# Neural-network predictions for materials that may not exist (not simulated directly)

Ca migration by the vacancy mechanism in CaO (space group Fm-3m) (charge: 2, path: the easiest) was studied in ML-r2SCAN on a learned potential's paths, where its migration barrier equals 2.05 eV. Within ML-HSE06, Se(P) in KP (space group P2_12_12_1) (remark: further charges may be stable) is found to have a transition level above valence band (+1/0) of 0.74 eV. a (010)-oriented Ba9Ge3N2 surface (space group Pmm2) was studied in ML-r2SCAN, where its work function equals 2.14 eV. Within ML-r2SCAN, the (100) surface of SnMo2O6 (space group P42/mnm) is found to have a surface energy of 1.32 J/m². CaBi2PdO5 (space group P4/mbm) was studied in ML-r2SCAN, where its mean electron mass equals 0.70 electron masses. Cd2ZnS3 (space group Imm2) was studied in ML-r2SCAN+rVV10, where its shear modulus equals 21.0 GPa. CaLu2HfS6 (space group C2) was studied in ML-r2SCAN, where its energy of formation equals -2.19 eV per atom. Within ML-r2SCAN, a (106)-oriented ErCoC2 surface (space group Amm2) is found to have a surface energy of 1.90 J/m². Zn0.5625Cd0.4375S/Zn0.6875Mg0.3125S0.5625Se0.4375 on GaAs(001) was studied in ML-HSE06 + spin-orbit coupling (remark: this method failed a lab check), where its hole barrier from the first layer into the second equals -0.10 eV. Within ML-r2SCAN+rVV10 with HSE06 band edges, monolayer SnSe contacted by Pd(100) (remark: this method failed a lab check) is found to have an electron barrier of 0.62 eV. Within ML-r2SCAN, ScNi2Ga on GaSb(110) is found to have an interface energy of 0.29 J/m². NaTi2Sn6Sb12As (space group P2_1/m) was studied in ML-r2SCAN+rVV10, where its estimated band gap equals 0.00 eV. monolayer SnS on Pb(110) was studied in ML-r2SCAN+rVV10, where its unrelaxed work of separation equals 0.48 J/m². Within ML-r2SCAN, neutral V(Se) in Mg8Be3CoPo2Se10 (space group I-42m) (in the selenium-rich limit) is found to have a defect formation energy of 4.30 eV. Within ML-r2SCAN, a (151)-oriented ScTa2Al3 surface (space group Cmmm) is found to have a surface energy of 1.92 J/m². The Sr_N + N_Sr antisite pair in Sr3Ca9N8 (space group R-3) (charge: 0) was studied in ML-r2SCAN, where its energy to exchange two nearby atoms equals 4.87 eV. BeMoO4 (space group P-43m) was studied in ML-r2SCAN, where its bulk modulus equals 47.1 GPa. Within ML-HSE06, K6MgS4 (space group P63mc) is found to have an estimated band gap of 3.28 eV. Within ML-r2SCAN, a dilute Sn solute in Mn (space group P4132) is found to have a heat of solution from its element of -0.06 eV. Within ML-RPBE, the (061) surface of ScAu7Zn5 (space group C2) is found to have an adsorption energy of O by RPBE of -0.45 eV. the Rb2PbCl6(110)/ScNiSb(110) interface was studied in ML-r2SCAN+rVV10 (remark: this method failed a lab check), where its work of separation equals 1.90 J/m². Within ML-r2SCAN, a (001)-oriented HSr3O5 surface (space group P2_1) is found to have an ionization potential of 3.54 eV. a (010)-oriented FeAsO4 surface (space group P2/c) was studied in ML-r2SCAN, where its ionization potential equals 7.64 eV. amorphous Al89Zr11 oxide was studied in ML-r2SCAN+rVV10 (remark: a learned potential made the glass), where its density equals 3.50 g/cm³. Within ML-r2SCAN+U, V3P3SeO16 (space group R3c) is found to have a mean electron mass of 9.1 electron masses. Within ML-r2SCAN, quasi-harmonic to first order, ZrB (space group Fm-3m) is found to have a mean linear thermal expansion at 300 K by r2SCAN of 6.0 10⁻⁶/K. Within ML-r2SCAN+rVV10, monolayer SnO contacted by TaC(100) is found to have a unrelaxed work of separation of 0.74 J/m². Within ML-HSE06 + spin-orbit coupling, the interface of In0.0625Al0.6875Ga0.25N with Al0.0625Ga0.9375N, pseudomorphic on ZnO(0001) (remark: this method failed a lab check) is found to have a hole barrier from the first layer into the second of -0.31 eV. Ag2SiSe3 (space group Cc) was studied in ML-r2SCAN and r2SCAN+rVV10, where its static permittivity equals 10.8. Within ML-G0W0 with spin-orbit coupling, Ca6LaYN6 (space group R-3m) is found to have an estimated band gap of 1.74 eV. amorphous La55Ga38Si7 oxide was studied in ML-r2SCAN+rVV10 (remark: a learned potential made the glass), where its formation energy equals -3.09 eV/atom. Within an ML model of the study of a defect (r2SCAN, against HSE06's band edges), H(i) in SrSnO3 (space group R3c) (remark: further charges may be stable) is found to have a defect's formation energy in mid-gap, under the growth that favours it of -0.04 eV.